Surrogate-model predictions

SiC, interstitial As [+3], 3C by estimated HSE06 -> migration barrier 3.5 eV